Estimates, from a fitted model

Columns: ML-estimated Debye temperature [K]; ML-estimated Young's modulus [GPa]; ML-estimated formation enthalpy [eV/at.]; ML-estimated thermal conductivity k [W m⁻¹ K⁻¹]; ML-estimated volume per atom [Å³]
Ca2CuTe0.88Mo0.12O6 = 470 158 -2.19 2.7 11.8
Li2Ni3C = 360 116 -0.13 23 10.6
Y3Sb4Pt7 = 200 101 -0.93 10 19.7
AlFePd2 = 300 134 -0.55 44 14.1
ZnCoF4 = 420 96 -2.46 3.1 11.7
CeIr11Ti = 310 340 -0.33 20 15.6
LuNi0.68Si2.38C0.75 = 430 189 -0.51 19 14.6
NaCd4Co4Te2P7 = 290 104 -0.38 3.4 18.6
CH4V(CH3)S(SbS4) = 230 21.2 -0.28 1.3 14.9
TiNbNiS = 380 204 -0.87 7.2 14.5
CeIr3O7 (R-3c, rhombohedral) = 350 184 -1.54 5.8 11.9
F2 = 160 8.9 -0.22 2.3 15.2
Nb3.44Ge0.56 = 320 203 -0.19 11 17.6
FeOI = 210 49.2 -1.05 4.4 21
TbYTiAl12Ni = 480 158 -0.41 21 17.5
ErMnSi3 = 440 195 -0.53 8 15.9
Ba8Ga16Ge30 = 260 71 -0.32 7.5 23
La4Ga12Fe = 300 115 -0.57 13 20
CoSe0.96Te0.04 = 280 90 -0.33 9 16.4
OOs4P12 (Im-3, cubic) = 480 268 -0.57 9 14.9
CrCoSb = 340 156 -0.12 6.3 16.2
TiFe(BPt)2 = 390 271 -0.58 9 11.3
Nb0.9Hf0.1 = 240 87 -0.04 24 18.5
Sr0.95Mn2As0.6P1.4 = 310 91 -0.88 3.5 21